Machine-learning estimates for possibly hypothetical materials (not first-principles results)

compound, theory, remark, result
P21/c Ba3P14(011) on Ia-3 Sc2O3(100), ML-r2SCAN+rVV10 with HSE06 band edges, -, valence band lineup (Ba3P14 measured from Sc2O3) 2.17 eV
Fd-3m Ge(111) on R-3m Sb2Te3(0001), ML-r2SCAN+rVV10 with HSE06 band edges, -, valence band lineup (Ge measured from Sb2Te3) 0.24 eV
rhombohedral BaNiF6 (11-20)/rhombohedral Sb2Te3 (0001) heterojunction, ML-r2SCAN+rVV10 with HSE06 band edges, -, valence band lineup (BaNiF6 measured from Sb2Te3) -3.72 eV
Im-3 IrAs3(100) on P21/c Ba2TiO4(001), ML-r2SCAN+rVV10 with HSE06 band edges, -, valence band lineup (IrAs3 measured from Ba2TiO4) 3.10 eV
Cmcm Sr3Sn2O7(100) on R3c LiTaO3(11-20), ML-r2SCAN+rVV10 with HSE06 band edges, -, valence band lineup (Sr3Sn2O7 measured from LiTaO3) 0.71 eV
monoclinic Al2O3 (100)/cuprite Cu2O (110) heterojunction, ML-r2SCAN+rVV10 with HSE06 band edges, -, valence band lineup (Al2O3 measured from Cu2O) -2.90 eV
P-3m1 CaMg2As2(0001) on R-3m NaHoS2(0001), ML-r2SCAN+rVV10 with HSE06 band edges, 4f levels left out, valence band lineup (CaMg2As2 measured from NaHoS2) 1.98 eV
I4/mmm Rb2HgO2(001) on I4/mmm Ba2HfS4(001), ML-r2SCAN+rVV10 with HSE06 band edges, -, valence band lineup (Rb2HgO2 measured from Ba2HfS4) -0.61 eV
cubic ZrO2 (111)/ε-GaSe (0001) heterojunction, ML-r2SCAN+rVV10 with HSE06 band edges, -, valence band lineup (ZrO2 measured from GaSe) -2.29 eV
P3121 GeO2(10-10) on P63/mmc MoTe2(0001), ML-r2SCAN+rVV10 with HSE06 band edges, -, valence band lineup (GeO2 measured from MoTe2) -3.70 eV
trigonal BiPO4 (0001)/zircon-type ZrSiO4 (100) heterojunction, ML-r2SCAN+rVV10 with HSE06 band edges, -, valence band lineup (BiPO4 measured from ZrSiO4) 0.54 eV
cubic PbTiO3 (110)/cubic NaF (100) heterojunction, ML-r2SCAN+rVV10 with HSE06 band edges, -, valence band lineup (PbTiO3 measured from NaF) 3.38 eV